Learned estimates of DFT results (not simulated directly)

AuPSe$_4$($\bar{1}$21) surface (P$\bar{1}$); ML-r2SCAN meta-GGA; surface energy σ: 0.09 J m⁻²
GaTi$_4$In$_5$(02$\bar{2}$1) surface (R$\bar{3}$m); ML-r2SCAN meta-GGA; workfunction: 4.16 eV
CaAuZn$_{11}$ (C2/m); ML-r2SCAN meta-GGA; estimated E$_{gap}$: 0.00 eV
Sc$_5$Ge$_2$Hg (R32); ML-r2SCAN meta-GGA; ΔH$_f$: -0.66 eV atom⁻¹